Machine-learning estimates, not calculations

Compound; Method; Remark; Work of separation [J m-2]
R-3m KDyS2(10-14) covered by R3m RbIO3(11-20); ML-estimated r2SCAN+rVV10; -; 0.51
Fd-3m HfMo2(100) covered by I4/mcm CuAl2(211); ML-estimated r2SCAN+rVV10; -; 4.3
P213 RuSi(100) on Fm-3m CaO(100); ML-estimated r2SCAN+rVV10; -; 1.47
Cu(001) on VC(110); ML-estimated r2SCAN+rVV10; this method has passed no lab check, and failed one on pairs that react; 3.77
Fm-3m YN(100) covered by P6/mmm LaZn5(11-21); ML-estimated r2SCAN+rVV10; this method failed a lab check: work of separation; 1.48
Pnma SrSnO3(001) covered by Cmc2_1 BaZnF4(010); ML-estimated r2SCAN+rVV10; -; 1
Fm-3m RbCl(110) covered by P6_3/mmc Ti2GaN(0001); ML-estimated r2SCAN+rVV10; this method failed a lab check: work of separation; 0.45
F-43m GaN(100) covered by Fm-3m Cu(100); ML-estimated r2SCAN+rVV10; this method failed a lab check: work of separation; 3.42
Fd-3m LaNi2(111) on Pm-3m PdCu3(100); ML-estimated r2SCAN+rVV10; -; 2.91
R-3m SrCN2(01-12) covered by Im-3m Ta(100); ML-estimated r2SCAN+rVV10; this method failed a lab check: work of separation; 1.2
I4_1/amd TbPO4(100) covered by Cmce Ga(111); ML-estimated r2SCAN+rVV10; this method failed a lab check: work of separation; 0.67
Pnma LaInO3(001) covered by Fm-3m Pd(110); ML-estimated r2SCAN+rVV10; this method failed a lab check: work of separation; 1.71
Ce(001) on CaZrO3(001); ML-estimated r2SCAN+rVV10; this method failed a lab check: a work of adhesion's change between two substrates; 1.62
P6_3/mmc Tm(0001) covered by P4/mbm YB4(100); ML-estimated r2SCAN+rVV10; -; 3.14
Pm-3m CoAl(110) on Immm Nb3B4(001); ML-estimated r2SCAN+rVV10; -; 4.19
Pnnm PtGe2(110) covered by P-3m1 Ni2In3(0001); ML-estimated r2SCAN+rVV10; -; 1.79
P-3m1 MgI2(0001) covered by Fm-3m LaMg3(110); ML-estimated r2SCAN+rVV10; this method failed a lab check: work of separation; 0.24
P-6m2 NbN(10-10) on Pnma PdGe(011); ML-estimated r2SCAN+rVV10; -; 1.21
P-3m1 Sc2C(0001) covered by I4/mcm Ta2Ni(110); ML-estimated r2SCAN+rVV10; -; 3.33
P-62m CaAgAs(10-10) covered by P6_3/mmc SrCuAs(0001); ML-estimated r2SCAN+rVV10; -; 1.71
P6_3/mcm Sc5Si3(0001) covered by I4/mcm Ni2B(101); ML-estimated r2SCAN+rVV10; -; 3.69
F-43m AlP(110) covered by I4/mmm Pt2Si(101); ML-estimated r2SCAN+rVV10; this method failed a lab check: work of separation; 1.8
P4/nmm PbClF(001) covered by I-42m Cu2ZnGeSe4(001); ML-estimated r2SCAN+rVV10; -; 0.42
P6_3/mmc C(0001) covered by P2_13 CoSi(110); ML-estimated r2SCAN+rVV10; -; 0.34